Predictions of a model fitted to DFT for known or invented materials (not first-principles results)

ML-r2SCAN+rVV10 shifted to the HSE06 gap gives Sr2Ga10As6Se7O [R3m, #160] a long-wavelength refractive index of 2.79.

ML-r2SCAN+U+rVV10 shifted to the HSE06 gap predicts that Fr2NaMoBr6 [Fm-3m, #225] has a long-wavelength refractive index of 1.91.

ML-r2SCAN shifted to the HSE06 gap predicts that Rb4MnO3 [Pbca, #61] has a long-wavelength refractive index of 1.82.

ML-r2SCAN+rVV10 shifted to the HSE06 gap predicts that C8H10BaN2O7 [C2/c, #15] has a long-wavelength refractive index of 1.66.